{"formula": "(0001) Pd6ZnAl surface", "sg": "P-6m2", "xc": "ML-RPBE", "ΔE_S (RPBE) [eV]": -1.2}
{"formula": "(110) GdCdIn2 surface", "sg": "Cmcm", "xc": "ML-RPBE", "ΔE_H (RPBE) [eV]": 0.1}
{"formula": "(110) Ni21Co6Bi2 surface", "sg": "Fm-3m", "xc": "ML-r2SCAN", "ΔE_ads(CO) at the r²SCAN level [eV]": -2.0}
{"formula": "(211) Zr3Sb surface", "sg": "Pm-3n", "xc": "ML-RPBE", "RPBE-calculated adsorption energy E_ads for OH [eV]": -2.2}
{"formula": "(011) Ca4La3Zn3Ni4Sn10 surface", "sg": "Immm", "xc": "ML-RPBE", "ΔE_N (RPBE) [eV]": 0.0}
{"formula": "(111) SnBi7 surface", "sg": "Fm-3m", "xc": "ML-BEEF-vdW, on RPBE's structures", "BEEF-vdW oxygen adsorption energy E_ads [eV]": 0.8}
{"formula": "PrRhC2", "sg": "Cc", "case": "(010) surface", "xc": "ML-RPBE", "ΔE_C (RPBE) [eV]": 2.6}
{"formula": "(001) Y4HfAs5 surface", "sg": "I4", "xc": "ML-r2SCAN", "adsorption energy E_ads of O at the r2SCAN level [eV]": -0.6}
{"formula": "SrAl2ThO6", "sg": "P-1", "case": "(211) surface", "xc": "an ML model of the study of adsorption in HSE06+D4 (starting from r2SCAN's structures)", "ΔE_F* (HSE06+D4) [eV]": 0.3}
{"formula": "Mn4AlZnGe4", "sg": "Pm", "case": "(310) surface", "xc": "an ML model of the study of adsorption in HSE06+D4 (starting from r2SCAN's structures)", "HSE06-D4 adsorption energy of CO [eV]": -1.4}
{"formula": "(110) Ce3Pd2O8 surface", "sg": "I4/mmm", "xc": "ML-RPBE", "RPBE-calculated adsorption energy E_ads for OOH [eV]": 3.8}
{"formula": "Pr2VO4(PO4)", "sg": "I-4m2", "case": "(001) surface plane", "xc": "an ML model of the study of adsorption in HSE06+D4 (starting from r2SCAN's structures)", "HSE06-D4 adsorption energy of OH [eV]": 2.1}